## Au8Ga2Sn (C2/m)
ML-DFT (r2SCAN) results
predicted band gap: 0.00 eV